Calculated results with some random noise added

{"formula": "4H-SiC", "case": "Mg on the Si site complexed with a C self-interstitial", "xc": "approximate HSE06", "remark": "Mg_Si–C_i can rearrange into a lower defect", "binding energy of the complex (energy released on pairing) for neutral pair from neutral constituents [eV]": 3.45}
{"formula": "α-Al2O3", "sg": "R-3c", "case": "C on Al's site", "xc": "approximate HSE06", "remark": "the host may rearrange around C_Al(-3)", "(−/3−) thermodynamic transition level above the valence band edge [eV]": 5.81}
{"formula": "monoclinic HfO₂", "case": "S on the O site complexed with Ta on the Hf site", "xc": "approximate HSE06", "remark": "a level of S_O–Ta_Hf may be missing", "binding energy of the complex (energy released on pairing) for neutral pair from neutral constituents [eV]": 0.45}
{"formula": "cubic Y₂O₃", "sg": "Ia3̄", "case": "Ge on the Y site complexed with a H interstitial", "xc": "approximate HSE06", "(0/2−) thermodynamic transition level above the valence band edge [eV]": 4.05}
{"formula": "monoclinic HfZrO₄", "sg": "Pc", "case": "Ga on the Hf site complexed with N on the O site, ordered alloy structure", "xc": "approximate HSE06", "(3+/2+) thermodynamic transition level above the valence band edge [eV]": 1.9}
{"formula": "α-GaN", "case": "Li on the Ga site complexed with P on the N site", "xc": "approximate HSE06", "remark": "Li_Ga–P_N(+4) can rearrange into a lower defect; Li_Ga–P_N(+4) has rearranged away from the named sites; Li_Ga–P_N can rearrange into a lower defect", "binding energy of the complex (energy released on pairing) for Fermi level at the valence band maximum [eV]": 4.39}
{"formula": "periclase (MgO)", "case": "F on the O site complexed with Li on the Mg site", "xc": "approximate HSE06", "binding energy of the complex (energy released on pairing) for Fermi level at the valence band maximum [eV]": 0.46}
{"formula": "β-Ga2O3", "sg": "C2/m", "case": "In on Ga's site next to interstitial Ga", "xc": "approximate HSE06", "(3+/+) thermodynamic transition level above the valence band edge [eV]": 3.49}
{"formula": "zinc blende GaAs", "case": "Cu on the Ga site complexed with Si on the Ga site", "xc": "approximate HSE06", "binding energy of the complex (energy released on pairing) for (Cu(Ga)-Si(Ga))′ formed from Cu(Ga)′′ + Si(Ga)• [eV]": 0.72}
{"formula": "diamond cubic Si", "case": "substitutional Sb impurity complexed with a substitutional Zn impurity", "xc": "approximate HSE06", "remark": "at or just beyond a band edge in HSE06", "(+/0) thermodynamic transition level above the valence band edge [eV]": -0.21}
{"formula": "zinc blende AlAs", "sg": "F4̄3m", "case": "V(As)-mediated S(As) diffusion, q = -2", "xc": "approximate HSE06", "migration energy (E_m) for three-dimensional transport [eV]": 2.84}
{"formula": "rutile SnO2", "sg": "P42/mnm", "case": "N on O's site next to Ta on Sn's site", "xc": "approximate HSE06", "remark": "N_O–Ta_Sn(+6) may not be converged; the host may rearrange around N_O–Ta_Sn(+6); N_O(+5) can rearrange into a lower defect; N_O(+5) may not be converged; the host may rearrange around N_O(+5)", "binding energy of the complex (energy released on pairing) for (N(O)-Ta(Sn))•••••• formed from N(O)••••• + Ta(Sn)• [eV]": -0.53}
{"formula": "bixbyite In2O3", "sg": "Ia-3", "case": "vacancy of In next to a vacancy of O", "xc": "approximate HSE06", "remark": "the host may rearrange around v_In–v_O(+2)", "(2+/−) thermodynamic transition level above the valence band edge [eV]": 1.12}
{"formula": "bixbyite Sc₂O₃", "sg": "Ia3̄", "case": "V(Sc)-mediated In(Sc) diffusion, q = -3", "xc": "approximate r²SCAN", "migration energy (E_m) for three-dimensional transport [eV]": 2.35}
{"formula": "quartz (SiO₂)", "sg": "P3₂21", "case": "C on the O site complexed with a K interstitial", "xc": "approximate HSE06", "remark": "C_O–K_i(+3) may not be converged; C_O–K_i(+2) may not be converged; the host may rearrange around C_O–K_i(+3)", "(3+/2+) thermodynamic transition level above the valence band edge [eV]": 0.9}
{"formula": "zinc-blende InP", "sg": "F-43m", "case": "Si on In's site next to a vacancy of In", "xc": "approximate HSE06", "remark": "Si_In–v_In can rearrange into a lower defect; v_In(0) can rearrange into a lower defect; the host may rearrange around v_In(0); v_In can rearrange into a lower defect", "binding energy of the complex (energy released on pairing) for neutral pair from neutral constituents [eV]": 1}
{"formula": "monoclinic ZrO₂", "case": "Mg on the Zr site complexed with Sr on the Zr site", "xc": "approximate HSE06", "remark": "the host may rearrange around Mg_Zr–Sr_Zr(0); the host may rearrange around Sr_Zr(0)", "binding energy of the complex (energy released on pairing) for (Mg(Zr)-Sr(Zr))× formed from Mg(Zr)× + Sr(Zr)× [eV]": 0.95}
{"formula": "wurtzite ZnO", "sg": "P6₃mc", "case": "Ag interstitial migration, q = +1", "xc": "approximate HSE06", "migration barrier in the (0 0 1) plane [eV]": 0.06}
{"formula": "La2O3", "sg": "P-3m1", "case": "Fe migration by the interstitial mechanism, hexagonal, charge +1, unpaired electrons: 3", "xc": "approximate r²SCAN", "migration barrier in the (0 0 1) plane [eV]": 0.96}
{"formula": "wurtzite AlN", "case": "S on the N site complexed with Zr on the Al site", "xc": "approximate HSE06", "(+/0) thermodynamic transition level above the valence band edge [eV]": 4.35}
{"formula": "zinc blende ZnTe", "sg": "F4̄3m", "case": "H interstitial migration, q = -1", "xc": "approximate r²SCAN", "migration energy (E_m) for three-dimensional transport [eV]": 1.18}
{"formula": "h-BN", "case": "Mg on the B site complexed with a B vacancy", "xc": "approximate HSE06", "remark": "Mg_B–v_B(-4) may not be converged; Mg_B–v_B can rearrange into a lower defect; v_B(-3) may not be converged; v_B can rearrange into a lower defect", "binding energy of the complex (energy released on pairing) for (Mg(B)-V(B))′′′′ formed from Mg(B)′ + V(B)′′′ [eV]": 0.64}
{"formula": "C", "sg": "Fd-3m", "case": "Sn migration by the interstitial mechanism, diamond-cubic, charge +2", "xc": "approximate r²SCAN", "remark": "r2SCAN's barrier changed by -0.55 eV from the smaller supercell to the larger, so it may not be converged in the cell's size; In r2SCAN a form with the displaced host atom further from the guest, or the host further rearranged, lies up to 0.5 eV below the lowest compact form", "migration energy (E_m) for three-dimensional transport [eV]": 4.53}
{"formula": "diamond-cubic Ge", "sg": "Fd-3m", "case": "Bi on Ge's site next to interstitial F", "xc": "approximate HSE06", "binding energy of the complex (energy released on pairing) for Fermi level at the valence band maximum [eV]": 0.23}